Formula, Symmetry, Functional, γ_surf [J m-2]
Fe3Co2Ni3 (102), P4mm, ML-r2SCAN, 2.51